Approximate values from a learned model for possibly hypothetical materials (not first-principles results)

ML-r2SCAN+rVV10 run on Ta3RhBa3RbCsO13 (No. 63) finished: effective mass (holes) = 4.0 m₀
ML-r2SCAN on a learned potential's paths run on Mn2GaTc2GeB4 (R3), B migration by the vacancy mechanism, path: the easiest finished: migration energy = 1.24 eV
ML-r²SCAN run on Ga2Y3Si3(112) surface (No. 63) finished: specific surface energy = 1.02 J/m²
ML-r²SCAN run on Ir4Ru4LaSr2CsSi4As4 (No. 123) finished: shear modulus = 54 GPa
ML-r2SCAN with HSE06 band edges run on TaS2/Si(110) Schottky junction, with segregated S (remark: this method failed a lab check) finished: electron Schottky barrier = 0.11 eV
ML-r2SCAN+U run on Mn7Ni2Mg7O16(221) surface (No. 111) finished: specific surface energy = 1.22 J/m²
ML-HSE06 run on non-crystalline scandium silicon strontium oxynitride (Si/(Sc+Si+Sr) = 0.28, Sr/(Sc+Si+Sr) = 0.11, N/(N+O) = 0.1) (remark: a learned potential made the glass) finished: estimated E_g including tail states = 4.57 eV
ML-RPBE run on OsTiSb(011) surface (No. 62) finished: *OH adsorption energy ΔE from RPBE = -1.14 eV